Surrogate-model predictions

TlInS<sub>2</sub>(0001) [P6<sub>3</sub>/mmc]/SrMg<sub>2</sub>As<sub>2</sub>(0001) [P-3m1] stack
functional: surrogate r2SCAN+rVV10
ideal work of separation (W<sub>sep</sub>): 0.31 J/m^2

Re(0001) [P6<sub>3</sub>/mmc]/ZnSe(111)B [F-43m] stack
functional: surrogate r2SCAN+rVV10
remark: this method failed a lab check: work of separation
ideal work of separation (W<sub>sep</sub>): 1.88 J/m^2

NbGa<sub>3</sub>(112) [I4/mmm]/CdSe(110) [F-43m] stack
functional: surrogate r2SCAN+rVV10
remark: this method failed a lab check: work of separation
ideal work of separation (W<sub>sep</sub>): 0.91 J/m^2

TiAl<sub>3</sub>(001) [I4/mmm]/Ti<sub>3</sub>AlC(100) [Pm-3m] stack
functional: surrogate r2SCAN+rVV10
ideal work of separation (W<sub>sep</sub>): 3.5 J/m^2

Ti-terminated Ti<sub>3</sub>SiC<sub>2</sub>(0001)–W(110) interface
functional: surrogate r2SCAN+rVV10
remark: this method has passed no lab check, and failed one on pairs that react
separation work: 5.16 J/m^2

ScAl<sub>3</sub>(100) [Pm-3m]/Ta<sub>2</sub>B(001) [I4/mcm] stack
functional: surrogate r2SCAN+rVV10
ideal work of separation (W<sub>sep</sub>): 4.2 J/m^2

InTe(100) [Fm-3m]/ThCl<sub>4</sub>(101) [I4<sub>1</sub>/amd] stack
functional: surrogate r2SCAN+rVV10
remark: this method failed a lab check: work of separation
ideal work of separation (W<sub>sep</sub>): 0.21 J/m^2

Mo<sub>5</sub>Ge<sub>3</sub>(110) [I4/mcm]/V<sub>3</sub>Sn(110) [Pm-3n] stack
functional: surrogate r2SCAN+rVV10
ideal work of separation (W<sub>sep</sub>): 5.29 J/m^2

Co(0001) [P6<sub>3</sub>/mmc]/RuB<sub>2</sub>(001) [Pmmn] stack
functional: surrogate r2SCAN+rVV10
ideal work of separation (W<sub>sep</sub>): 2.98 J/m^2

TbZn(100) [Pm-3m]/MoGe<sub>2</sub>(101) [Pnma] stack
functional: surrogate r2SCAN+rVV10
ideal work of separation (W<sub>sep</sub>): 3.58 J/m^2

TiGa<sub>3</sub>(001) [I4/mmm]/InBi(001) [P4/nmm] stack
functional: surrogate r2SCAN+rVV10
ideal work of separation (W<sub>sep</sub>): 1.27 J/m^2

TiW(100) [Fd-3m] [bcc (100)]/NaF(100) [Fm-3m] stack
functional: surrogate r2SCAN+rVV10
remark: this method failed a lab check: work of separation
ideal work of separation (W<sub>sep</sub>): 1.28 J/m^2

W(100) [Pm-3n]/Ba<sub>2</sub>MgWO<sub>6</sub>(100) [Fm-3m] stack
functional: surrogate r2SCAN+rVV10
remark: this method failed a lab check: work of separation
ideal work of separation (W<sub>sep</sub>): 2.37 J/m^2

Mo<sub>3</sub>Ge(110) [Pm-3n]/Nb<sub>5</sub>Se<sub>4</sub>(100) [I4/m] stack
functional: surrogate r2SCAN+rVV10
ideal work of separation (W<sub>sep</sub>): 2.55 J/m^2

B<sub>2</sub>O<sub>3</sub>(01−11)–Zn(0001) interface
functional: surrogate r2SCAN+rVV10
remark: this method failed a lab check: a work of adhesion's change between two substrates
separation work: 0.25 J/m^2

Ga<sub>2</sub>O<sub>3</sub>(100) [C2/m]/CsAu(100) [Pm-3m] stack
functional: surrogate r2SCAN+rVV10
ideal work of separation (W<sub>sep</sub>): 0.57 J/m^2

BaO(100) [Fm-3m]/Er<sub>2</sub>O<sub>2</sub>Se(0001) [P-3m1] stack
functional: surrogate r2SCAN+rVV10
ideal work of separation (W<sub>sep</sub>): 0.56 J/m^2

BaBr<sub>2</sub>(001) [Pnma]/SiC<sub>2</sub>N<sub>4</sub>(111) [Pn-3m] stack
functional: surrogate r2SCAN+rVV10
ideal work of separation (W<sub>sep</sub>): 0.74 J/m^2

Au(110) [Fm-3m]/Pt<sub>2</sub>Si<sub>3</sub>(0001) [P6<sub>3</sub>/mmc] stack
functional: surrogate r2SCAN+rVV10
ideal work of separation (W<sub>sep</sub>): 2.26 J/m^2

P63/mmc Tc(0001) on Immm Nb3B4(001)
functional: surrogate r2SCAN+rVV10
ideal work of separation (W<sub>sep</sub>): 4.91 J/m^2

NbN(100) [Fm-3m]/CuAu<sub>3</sub>(100) [Pm-3m] stack
functional: surrogate r2SCAN+rVV10
ideal work of separation (W<sub>sep</sub>): 2.03 J/m^2

Na(111) [Im-3m]/LaZn(110) [Pm-3m] stack
functional: surrogate r2SCAN+rVV10
ideal work of separation (W<sub>sep</sub>): 0.75 J/m^2

Sr(001) on B-ended ZrB2(0001) (aluminium diboride structure)
functional: surrogate r2SCAN+rVV10
remark: this method has passed no lab check, and failed one on pairs that react
separation work: 3.03 J/m^2

InPO<sub>4</sub>(011) [Cmcm]/ZnGa<sub>2</sub>S<sub>4</sub>(100) [I-4] stack
functional: surrogate r2SCAN+rVV10
ideal work of separation (W<sub>sep</sub>): 1.06 J/m^2